These calculated values have been blurred a little, so none is exact.

In this work, the electron barrier from the lower sheet into the upper for a MoTeSe/W0.5Mo0.5Te2 heterobilayer at the approximate r2SCAN+rVV10 with HSE06 band edges level is about -0.54 eV.
Approximate r2SCAN+rVV10 with HSE06 band edges puts the electron barrier from the lower sheet into the upper for a BiOCl/Cu2WS4 heterobilayer at -0.63 eV.
Entry for a PtSTe/W0.25Mo0.75Se2 heterobilayer: approximate r2SCAN+rVV10 with HSE06 band edges electron barrier from the lower sheet into the upper = about -0.18 eV.
Note that the approximate r2SCAN+rVV10 with HSE06 band edges electron barrier from the lower sheet into the upper for a PdS2/MoSe2 heterobilayer is about 0.0 eV.
For reference, the approximate r2SCAN+rVV10 with HSE06 band edges electron barrier from the lower sheet into the upper for a GaGeTe/GaS heterobilayer is -0.08 eV.
For the electron barrier from the lower sheet into the upper of a BiTeBr/BiI3 heterobilayer, approximate r2SCAN+rVV10 with HSE06 band edges yields -0.8 eV.
Question: For Mo0.25W0.75Se2 on SnSe2, what is the electron barrier from the lower sheet into the upper in approximate r2SCAN+rVV10 with HSE06 band edges? Answer: about 1.3 eV.
Method: approximate r2SCAN+rVV10 with HSE06 band edges; property: electron barrier from the lower sheet into the upper; structure: a WSeS/In2Se3-oct heterobilayer; value: 0.82 eV.
Our approximate r2SCAN+rVV10 with HSE06 band edges estimate of the electron barrier from the lower sheet into the upper for a WSTe/MoS2 heterobilayer is about 1.3 eV.
